Properties predicted by machine learning for materials that may not exist (not calculations):

1. MgSiAs2(001) on a Ta2O5(110) substrate: ML-r2SCAN+rVV10 (remark: this method failed a lab check) work of separation 1.1 J/m²
2. F-43m GaP(110) on P21/m TiS3(001): ML-r2SCAN+rVV10 (remark: this method failed a lab check) work of separation 0.3 J/m²
3. Cmc21 Si2N2O(100) on P4/nmm Ba2OTe(001): ML-r2SCAN+rVV10 (remark: this method failed a lab check) work of separation 1.2 J/m²
4. LaGa2(10-12) on a CuAl(11-2) substrate: ML-r2SCAN+rVV10 (remark: this method failed a lab check) work of separation 2.4 J/m²
5. SnS2(0001) on a Nb5B6(010) substrate, fit 2: ML-r2SCAN+rVV10 (remark: this method failed a lab check) work of separation 3.7 J/m²
6. Pm-3m KZnF3(100) on R-3m LaCuO2(01-12): ML-r2SCAN+rVV10 (remark: this method failed a lab check) work of separation 1.2 J/m²
7. MoB(001) on a BaSnO3(100) substrate: ML-r2SCAN+rVV10 (remark: this method failed a lab check) work of separation 2.1 J/m²
8. TiS3(10-1) on a Nb2O5(100) substrate: ML-r2SCAN+rVV10 (remark: this method failed a lab check) work of separation 0.4 J/m²
9. Fd-3m La2Zr2O7(110) on R-3m KPrS2(10-14): ML-r2SCAN+rVV10 (remark: this method failed a lab check) work of separation 0.7 J/m²
10. CaMg2Sb2(10-11) on a Rb2S5(001) substrate: ML-r2SCAN+rVV10 (remark: this method failed a lab check) work of separation 0.4 J/m²
11. Pm-3m TaIr3(110) on Pna21 ZnCl2(010): ML-r2SCAN+rVV10 (remark: this method failed a lab check) work of separation 1.6 J/m²
12. CaZrO3(001) on a Cu3TaTe4(110) substrate: ML-r2SCAN+rVV10 (remark: this method failed a lab check) work of separation 0.8 J/m²
13. F-43m CuBr(110) on R-3m RbTmS2(0001), fit 3: ML-r2SCAN+rVV10 (remark: this method failed a lab check) work of separation 0.2 J/m²
14. FeP2(101) on a RbYS2(0001) substrate: ML-r2SCAN+rVV10 (remark: this method failed a lab check) work of separation 0.3 J/m²
15. SrIn2P2(0001) on a ZnSnSb2(101) substrate: ML-r2SCAN+rVV10 (remark: this method failed a lab check) work of separation 1.3 J/m²
16. Mg(0001) on a PbZrO3(001) substrate: ML-r2SCAN+rVV10 (remark: this method failed a lab check) work of separation 1.0 J/m²